{"compound": "CaPdIr", "space_group": "Pbcm, #57", "method": "ML-DFT (r2SCAN)", "square root of the mean-square Fermi velocity [×10⁵ m/s]": 4.5}
{"compound": "WIr5Zn2", "space_group": "I4/mmm", "method": "ML-DFT (r2SCAN)", "square root of the mean-square Fermi velocity [×10⁵ m/s]": 4.8}
{"compound": "RbCo2CuS8", "space_group": "P-1, #2", "method": "ML-DFT (r2SCAN)", "square root of the mean-square Fermi velocity [×10⁵ m/s]": 2.0}
{"compound": "V8Nb", "space_group": "I4/mmm", "method": "ML-DFT (r2SCAN)", "square root of the mean-square Fermi velocity [×10⁵ m/s]": 3.2}
{"compound": "Mg4Ru2Zn3", "space_group": "C2/m", "method": "ML-DFT (r2SCAN)", "square root of the mean-square Fermi velocity [×10⁵ m/s]": 4.8}
{"compound": "Ca3ScPd4", "space_group": "P4/mmm, #123", "method": "ML-DFT (r2SCAN)", "square root of the mean-square Fermi velocity [×10⁵ m/s]": 6.4}
{"compound": "NbV5Ga6", "space_group": "P2/m", "method": "ML-DFT (r2SCAN)", "square root of the mean-square Fermi velocity [×10⁵ m/s]": 3.6}
{"compound": "Ba3Al", "space_group": "Pnma, #62", "method": "ML-DFT (r2SCAN)", "square root of the mean-square Fermi velocity [×10⁵ m/s]": 1.7}
{"compound": "BaZn3Ge2", "space_group": "C2/m, #12", "method": "ML-DFT (r2SCAN)", "square root of the mean-square Fermi velocity [×10⁵ m/s]": 5.5}
{"compound": "Mg13Al4Ga13", "space_group": "P-1, #2", "method": "ML-DFT (r2SCAN)", "square root of the mean-square Fermi velocity [×10⁵ m/s]": 7.9}
{"compound": "Ta5Pd4P4", "space_group": "P321", "method": "ML-DFT (r2SCAN)", "square root of the mean-square Fermi velocity [×10⁵ m/s]": 2.5}
{"compound": "BaCoNiMn2", "space_group": "I-4m2, #119", "method": "ML-DFT (r2SCAN)", "square root of the mean-square Fermi velocity [×10⁵ m/s]": 3.5}